A fitted model's guesses for real and hypothetical materials (not first-principles results)

[ML-r²SCAN+U and HSE06] NiZrO3 (space group R3c): largest thickness coupling k2 = 4.18 %
[ML-r²SCAN and HSE06] Cr₄AlAgSe₈ (space group F-43m): largest thickness coupling k2 = 0.06 %
[ML-r2SCAN meta-GGA] AlGa₇Sb₈ (space group F-43m): largest thickness coupling k2 = 0.40 %
[ML-r²SCAN+rVV10 and r²SCAN] TcW₁₇TaS₃₅ (space group Cm): largest thickness coupling k2 = 0.23 %
[ML-r2SCAN meta-GGA] Ag₂SrSiTeS₃ (space group P1): largest thickness coupling k2 = 4.86 %
[ML-r2SCAN meta-GGA] Bi₄Zn₃Sb₂ (space group P4₃2₁2): largest thickness coupling k2 = 0.03 %
[ML-r2SCAN meta-GGA] Sr2Ag2TeSeCl2 (space group P4mm): largest thickness coupling k2 = 0.13 %
[ML-r2SCAN meta-GGA] Y5AgS8 (space group I-4): largest thickness coupling k2 = 1.62 %
[ML-r²SCAN+U and HSE06] FeAlSrO₆ (space group P2₁3): largest thickness coupling k2 = 0.33 %
[ML-r2SCAN meta-GGA] ZnLi₂SiTe₃S (space group Cm): largest thickness coupling k2 = 0.60 %
[ML-r²SCAN+rVV10 and r²SCAN] CrTeS₂ (space group R3): largest thickness coupling k2 = 2.49 %
[ML-r2SCAN meta-GGA] TaZnAgO₄ (space group I-4): largest thickness coupling k2 = 1.02 %
[ML-r²SCAN+rVV10 and r²SCAN] SnAg₂Se₂O (space group Cmc2₁): largest thickness coupling k2 = 3.06 %
[ML-r²SCAN and HSE06] Os₂Si₂TeSe (space group P2₁): largest thickness coupling k2 = 0.33 %
[ML-r2SCAN meta-GGA] SrB₁₂Se₁₂ (space group P31c): largest thickness coupling k2 = 1.18 %
[ML-r2SCAN meta-GGA] AlCaGeH (space group P3m1): largest thickness coupling k2 = 7.44 %
[ML-r2SCAN meta-GGA] BaW2MoO9 (space group P21): largest thickness coupling k2 = 0.86 %
[ML-r²SCAN+rVV10 and r²SCAN] AlInHgTe₂Se₂ (space group P1): largest thickness coupling k2 = 1.31 %
[ML-r²SCAN+rVV10 and HSE06] Eu₄OAt₆ (space group P6₃mc): largest thickness coupling k2 = 0.58 %
[ML-r2SCAN meta-GGA] AlLiGeO₄ (space group R3): largest thickness coupling k2 = 0.32 %
[ML-r2SCAN meta-GGA] Sc₂Mg₂CaN₄ (space group Cm): largest thickness coupling k2 = 6.34 %
[ML-r2SCAN meta-GGA] LaVO₄ (lanthanum orthovanadate) (space group P2): largest thickness coupling k2 = 1.09 %
[ML-r2SCAN meta-GGA] Ba₇H₁₂Br₂ (space group P-6): largest thickness coupling k2 = 0.30 %
[ML-r2SCAN meta-GGA] Rh₂CaP₂ (space group P3₂21): largest thickness coupling k2 = 1.54 %
[ML-r2SCAN meta-GGA] BiGaNi₂Zr₂ (space group I-42d): largest thickness coupling k2 = 0.00 %
[ML-r2SCAN meta-GGA] Sr₇H₁₂I₂ (space group P-6): largest thickness coupling k2 = 0.22 %
[ML-r2SCAN meta-GGA] Ag₂Sr₂TeSeF₂ (space group P4mm): largest thickness coupling k2 = 0.04 %
[ML-r²SCAN+rVV10 and r²SCAN] Au₂SeS (space group Cm): largest thickness coupling k2 = 1.84 %
[ML-r2SCAN meta-GGA] Pb₄Ge₃MnO₁₂ (space group P1): largest thickness coupling k2 = 12.56 %
[ML-r2SCAN meta-GGA] Ba4Sc2SnP6 (space group I-42d): largest thickness coupling k2 = 0.35 %
[ML-r2SCAN meta-GGA] Ga₂Mg₂CaN₄ (space group Cm): largest thickness coupling k2 = 5.34 %
[ML-r2SCAN meta-GGA] Sn₅PdCa₃O₁₄ (space group P321): largest thickness coupling k2 = 0.09 %